Machine-learning estimates, not calculations

compound	symmetry	case	method	remark	result
gallium mononitride	-	fluorine–potassium defect pair (F_i–K_i)	ML-estimated DFT-HSE06	shallow levels aren't counted	transition level above valence band (+1/0) 0.28 eV
α-quartz germanium(IV) oxide	-	chlorine–titanium defect pair (ClO–TiGe)	ML-DFT-HSE06	-	binding energy (positive if they attract) (Cl_O(0) + Ti_Ge(0) → Cl_O–Ti_Ge(0)) 0.25 eV
tetragonal tin(II) oxide	-	aluminum–magnesium defect pair (AlSn–MgSn)	ML-estimated DFT-HSE06	-	binding energy (positive if they attract) (Fermi level at mid-gap) 0.28 eV
elemental silicon	-	bismuth–sodium defect pair (Bi_Si–Na_i)	ML-estimated DFT-HSE06	-	binding energy (positive if they attract) (Fermi level at mid-gap) -0.34 eV
zinc-blende GaAs	F-43m	C on As's site next to Na on Ga's site	ML-estimated DFT-HSE06	-	binding energy (positive if they attract) (C_As(-1) + Na_Ga(-1) → C_As–Na_Ga(-2)) 0.09 eV
α-aluminum(III) oxide	-	niobium–oxygen defect pair (Nb_Al–O_i)	estimated DFT-HSE06	shallow levels aren't counted	transition level above valence band (+3/+2) 0.2 eV
HfO2	P21/c	W migration by the interstitial mechanism, monoclinic, charge +1	ML-DFT-r2SCAN	-	migration barrier 2.96 eV
scandium sesquioxide	Ia-3	V_Sc-mediated B_Sc diffusion, bixbyite, -3 charge state	ML-predicted DFT-r2SCAN	-	migration barrier 2.25 eV